PdCuRbSe<sub>5</sub> (space group P2<sub>1</sub>/m) was studied in ML-r2SCAN and HSE06, where its total (electronic + ionic) dielectric constant equals 10.1.
Within ML-r2SCAN, an isolated Bi solute atom in wolfram (space group Pm-3n) is found to have a heat of solution with respect to the pure elemental solute of 3.85 eV.
Within ML-r2SCAN with HSE06 band edges, the TiPt<sub>3</sub>/AlN(0001) interface (remark: this method failed a lab check) is found to have an E<sub>c</sub> − E<sub>F</sub> at the interface of 3.29 eV.
Within ML-r2SCAN, Al<sub>7</sub>Pd<sub>3</sub>B<sub>12</sub> (space group P31m) is found to have an E<sub>f</sub> of -0.16 eV atom⁻¹.
P63/mmc Ta2AlC(0001) on Ima2 Ca2Ga2O5(010), fit 2 was studied in ML-r2SCAN+rVV10 (remark: this method failed a lab check), where its work of separation W<sub>sep</sub> equals 3.01 J/m^2.
Within ML-r2SCAN+rVV10, Rb2CuBrI3 (space group Aea2) is found to have an E<sub>f</sub> of -1.12 eV atom⁻¹.
Within ML-r2SCAN+rVV10, Mo-terminated Mo<sub>3</sub>Si(110) with a Tl(0001) overlayer (remark: this method failed a lab check) is found to have a work of separation W<sub>sep</sub> of 2.15 J/m^2.
LaSiTaTiO<sub>x</sub> glass (La:Si:Ta:Ti = 61:25:10:4) was studied in ML-r2SCAN (remark: a learned potential made the glass), where its energy of formation (E<sub>form</sub>) equals -3.45 eV atom⁻¹.
Within ML-r2SCAN, HfScSiZrO<sub>x</sub> glass (Hf:Sc:Si:Zr = 55:23:16:6) (remark: a learned potential made the glass) is found to have a static dielectric constant ε<sub>0</sub> of 16.5.
Within ML-r2SCAN, a (3 1 0)-oriented Pt<sub>4</sub>Tm<sub>5</sub>Ge<sub>10</sub> surface (space group P4/mbm) is found to have a surface energy of 1.27 J/m^2.
Sn-terminated SrSnO<sub>3</sub>(010) with a Rh(111) overlayer was studied in ML-r2SCAN+rVV10 with HSE06 band edges, where its E<sub>c</sub> − E<sub>F</sub> at the interface equals 1.28 eV.
Ag<sub>24</sub>S<sub>8</sub>BrF<sub>7</sub> (space group R3) was studied in ML-r2SCAN, where its E<sub>f</sub> equals -0.50 eV atom⁻¹.
the Cr<sub>3</sub>Ge/c-BN(001) interface was studied in ML-r2SCAN with HSE06 band edges (remark: this method failed a lab check), where its E<sub>c</sub> − E<sub>F</sub> at the interface equals 3.27 eV.
Within an ML model of the study of adsorption in HSE06 (starting from r2SCAN's structures), a (1 0 0)-oriented Ti<sub>3</sub>Ge surface (space group Pm-3n) is found to have an E<sub>ads</sub>(H) from HSE06 of -1.24 eV.
Within ML-r2SCAN, non-crystalline Ni–Fe–B (56 at.% Ni, 18 at.% Fe and 26 at.% B) (remark: a learned potential made the glass; the modulus is about 15% above a fully relaxed glass's) is found to have an E of 153 GPa.
Within ML-r2SCAN+rVV10, a (1 1 0)-oriented C<sub>20</sub>H<sub>12</sub>Cd<sub>3</sub>P<sub>14</sub>Te<sub>6</sub> surface (space group P-1) (from the bulk band edges) is found to have an ionisation energy of 5.02 eV.
Sn<sub>3</sub>ZnSbB (space group Imm2) was studied in ML-r2SCAN+rVV10, where its modulus of rigidity equals 33.2 GPa.
the RhO<sub>2</sub>/diamond(110) interface was studied in ML-r2SCAN with HSE06 band edges (remark: this method failed a lab check), where its E<sub>c</sub> − E<sub>F</sub> at the interface equals 3.60 eV.
a (0 1 0)-oriented distrontium copper trioxide surface (space group Immm) (from the bulk band edges) was studied in ML-HSE06, where its ionisation energy equals 4.29 eV.
Within ML-r2SCAN, In<sub>2</sub>Sr<sub>4</sub>C (space group F-43m) is found to have an E<sub>f</sub> of -0.24 eV atom⁻¹.
The (0001) surface of MgThN2 (space group R-3m) (from the bulk band edges) was studied in ML-r2SCAN, where its ionisation energy equals 3.31 eV.
Within ML-r2SCAN, Sn<sub>3</sub>Ti<sub>4</sub>Sr<sub>4</sub>N<sub>4</sub>O<sub>12</sub> (space group Ibca) is found to have a bulk elastic modulus of 156 GPa.
Within ML-r2SCAN and r2SCAN+rVV10, SrC<sub>2</sub>S<sub>2</sub>O<sub>6</sub>F<sub>6</sub> (space group P-1) is found to have an electronic dielectric constant of 2.14.
Within ML-r2SCAN, the interface between Tl<sub>3</sub>Zr and a-ZrO<sub>2</sub> (remark: a learned potential made the glass) is found to have an ideal work of separation with unrelaxed surfaces of 1.20 J/m^2.